Estimates, from a fitted model

Columns: ML-estimated energy gap [eV]; ML-estimated shear modulus [GPa]; ML-estimated static dielectric constant; ML-estimated Debye characteristic temperature [K]; ML-estimated thermal conductivity [W/m·K]
Y3CoGaSe0.8S6.2: 1.56 33.0 14 310 1.46
Al0.15Ga0.85Sb: 0.89 33.0 15 270 12.1
NbZn3S4: 1.51 32.0 13 290 4.29
ErAsS4 [I41/acd]: 2.34 21.3 11 260 2.08
SeIr4As2Ge4: 0.81 87 24 330 6.8
Al0.98Ga0.02P: 2.50 48.5 10 530 39.7
CaV0.02P3H10N0.98O12: 5.17 15.2 5.2 400 1.30
Ni0.01Co0.99CO3: 3.88 58 7.5 550 5.1
(NH4)2TiSF4: 3.24 12.2 7.0 350 1.33
Cs2AgBiI0.85Cl5.15 [Fm-3m]: 2.58 9.2 12 150 0.337
Sr0.94Ca0.06N2O6: 4.83 12.8 5.5 290 2.04
KSnBiSe3O7: 3.16 21.0 15 240 1.34
Na9Sb4W5I3O24: 3.27 18.0 10 230 1.15
K2La2SiSe6: 2.68 14.4 12 190 0.76
Zn2Sb0.8P0.2N3: 2.04 75 11 490 10.7
TiAg9Hg3PS12: 1.60 12.8 14 170 0.245
Rb3Cr2P3S12: 1.55 11.0 8.0 220 1.10
Pd0.9Si0.1Se2: 0.78 19.3 18 200 3.54
Ga4GeS7: 3.22 22.3 11 290 1.75
Lu0.4Tb0.6VO4: 3.56 52 11 410 6.6
Ba3GaOs2O9: 0.78 52 21 350 2.03
La2S2.76Te0.24: 2.52 32.1 19 270 1.30
Na2CdSi2Se6: 2.69 11.5 9 190 0.83
Sn2SbS1.53Se0.47I3: 1.55 10.3 35 150 0.465
HgSe0.01S0.99: 1.60 13.6 19 150 0.91
Zn0.951Ag0.0014Cu0.0127Se: 2.59 27.7 9 270 9.9
CdCr2S3.9Te0.1: 1.58 32.5 11 300 3.76
K4N2S0.9O0.1: 0.99 9.5 8 230 1.30
Gd2Ir0.02W0.98O6 [P2/c]: 3.81 66 19 390 2.60
RuP3.94Si0.06: 0.58 108 20 600 14.8
GeTe5Y2: 0.50 20.0 20 200 0.87
BiBr0.85N0.15O: 2.40 19.9 37 160 0.74